Surrogate-model predictions

1. tetragonal CuAu (110) with a hexagonal TaB2 (10-11) overlayer: surrogate r2SCAN+rVV10 ideal work of separation 2.67 J/m^2
2. hexagonal NbB2 (11-20) with an orthorhombic Ru5Si3 (010) overlayer: surrogate r2SCAN+rVV10 ideal work of separation 4.29 J/m^2
3. B27-TiB (101) with a hexagonal VB2 (10-11) overlayer: surrogate r2SCAN+rVV10 ideal work of separation 5.4 J/m^2
4. orthorhombic SrHfO3 (010) with a monoclinic TiO (20-1) overlayer: surrogate r2SCAN+rVV10 (remark: this method failed a lab check: work of separation) ideal work of separation 2.28 J/m^2